Estimates, from a fitted model

ML-estimated linear thermal expansion coefficient [10⁻⁶ K⁻¹]
Cr0.04Al0.96Se: 12.1
Bi4BrEuIr2O11: 9.7
Ba4O12Si3Zn2: 11.2
Tb0.8Ce0.2: 10.1
CSn: 4.3
NaF0.6H0.4 (Fm-3m): 36.9
Ca4.96Nd0.04P3O12F: 13.1
Cu0.3Zn0.7O: 7.9
O11Pd2S5Sn6: 8.7
RbSrBr3: 34.6
Ba3ScIrO6: 11.7
Nd2O5Se2Ti2: 9.7
Cs3K(WO4)2: 30.8
Sr2MnGa2C2O7: 10.8
Li8O14P2SnY2: 14.5
C0.4W0.6: 6.0
CoGe4B18C: 5.4
Ge2Sr3: 17.8
Ho2O7TaY: 8.7
Ba2DyO6V: 7.8
MnAgSb: 17.2
K0.98Zn0.55Mn0.45O2: 15.9
HO2Yb: 10.3
CPt2Sn: 10.1
CO2PrSn2: 13.2
DyInO3: 7.9
Ti0.72Nb0.28: 9.3
Cu2MnO3 (Pmmn): 11.4
Mn1.9Cd1.1TeO6: 9.0
N5Sr5V: 12.6
Ba3N2 (Ia-3): 16.4
Cs6Se4Sr: 31.7